Estimates from a network trained on simulations for possibly hypothetical materials.

When MgPd3Cu2 (space group P-3m1) is calculated with ML-r2SCAN, the ωp is 5.41 eV.

We ran ML-r2SCAN on HoHf3Zn10Ni6 (space group P-3m1) and found that its ωp is 3.23 eV.

When V3Pt (space group Cmcm) is calculated with ML-r2SCAN, the ωp is 2.92 eV.

When Tb2OsAl4Si2 (space group I4/mmm) is calculated with ML-r2SCAN, the ωp is 3.36 eV.

When ThZrSbAsN2 (space group Cm) is calculated with ML-r2SCAN, the ωp is 2.82 eV.

When La3Cu4Fe2 (space group P-62m) is calculated with ML-r2SCAN, the ωp is 2.44 eV.

We ran ML-r2SCAN on La2Rh2Sn (space group C2/c) and found that its ωp is 2.46 eV.

We ran ML-r2SCAN on Pd7SnSi2 (space group P42) and found that its ωp is 4.18 eV.

We ran ML-r2SCAN on ZrTiCu14 (space group P4/mmm) and found that its ωp is 3.88 eV.

When ZnCr5Cu7Au3 (space group Pmmn) is calculated with ML-r2SCAN, the ωp is 3.12 eV.

We ran ML-r2SCAN on Th2Zr14Mn7Ir8Pt (space group Fm-3m) and found that its ωp is 2.05 eV.

When Ba3Ag2Au (space group Cmmm) is calculated with ML-r2SCAN, the ωp is 4.42 eV.